Machine-learning estimates for possibly hypothetical materials.

With ML-r2SCAN meta-GGA, we obtain for Cs5Nb12O32 in Cm a heat of formation of -2.84 eV/atom.
Calculations on Sr3Ce2UN6 in C2/m with ML-r2SCAN meta-GGA yield a heat of formation of -1.47 eV/atom.
With ML-HSE06 hybrid DFT, we obtain for CaFe2Sb2O7 in R32 a heat of formation of -1.76 eV/atom.
Calculations on NaLiIrBr6 in P-31c with ML-r2SCAN meta-GGA yield a heat of formation of -0.93 eV/atom.